Estimates from a network trained on simulations for real and hypothetical materials (not calculations).

| Formula | Theory | Remark | Result |
|---|---|---|---|
| tetragonal SnO2(110) on trigonal BiPO4(10-10) | ML-r²SCAN+rVV10 with HSE06 band edges | - | valence band offset ΔEv (positive if lower in BiPO4) 0.07 eV |
| P-4m2 AlGaAs2(100) [zincblende (110)] on Cm InGa3N4(010) [wurtzite (11-20)] | ML-r²SCAN+rVV10 with HSE06 band edges | - | valence band offset ΔEv (positive if lower in InGa3N4) 1.07 eV |
| Pnma SrGd2O4(100) on I4/m Ga2Te5(101) | ML-r²SCAN+rVV10 with HSE06 band edges | 4f levels left out | valence band offset ΔEv (positive if lower in Ga2Te5) -1.40 eV |
| cubic KMgF3(110) on cubic Be2C(111), coincidence cell 2 | ML-r²SCAN+rVV10 with HSE06 band edges | - | valence band offset ΔEv (positive if lower in Be2C) -7.20 eV |
| Cmc21 ZrGeTe4(010) on I-4 ZnIn2Se4(100) | ML-r²SCAN+rVV10 with HSE06 band edges | - | valence band offset ΔEv (positive if lower in ZnIn2Se4) 1.64 eV |
| GaSe(0001) (P63/mmc) on trigonal MgI2(0001) | ML-r²SCAN+rVV10 with HSE06 band edges | - | valence band offset ΔEv (positive if lower in MgI2) 1.30 eV |
| Fm-3m SrO(100) on Cmcm InPO4(010) | ML-r²SCAN+rVV10 with HSE06 band edges | - | valence band offset ΔEv (positive if lower in InPO4) 3.04 eV |
| rhombohedral KYS2(10-14) on monoclinic As2Te3(001) | ML-r²SCAN+rVV10 with HSE06 band edges | - | valence band offset ΔEv (positive if lower in As2Te3) -1.14 eV |